Estimates, from a fitted model

For each compound: ML-estimated bandgap [electron-volts]; ML-estimated compression modulus [GPa]; ML-estimated atomic volume [Å³]; ML-estimated θ_D [kelvins]
Fd-3m Si0.06Ge0.94: 0.79, 75, 23, 373
RbZn2BCl0.5I1.5O3: 5.41, 27, 24, 197
InSb0.94P0.06: 0.18, 49, 34, 208
P63/mmc Li2.7Ag0.3P: 1.87, 38, 15.2, 522
HfClO: 1.57, 48, 17.7, 242
Pr0.8Sm0.2H3O3: 5.20, 64, 9.7, 367
Cu3NbS3.77Se0.23: 2.53, 44, 20, 289
GaAs0.3Sb0.7: 0.68, 62, 27, 289
ordered Si0.5Sn0.5S2: 3.11, 20, 25, 230
CaMgSrN2: 2.64, 80, 16.7, 458
Sc3InS6: 1.96, 78, 21, 346
Rb2Y0.05Ir0.95Cl6: 1.64, 14, 27, 142
Dy2BeS4: 2.90, 75, 22, 294
PrBSe3: 1.99, 53, 23, 231
BiSeI0.86F0.14: 1.08, 25, 31, 129
Ca3.45Lu0.55Bi3: 0.29, 41, 31, 184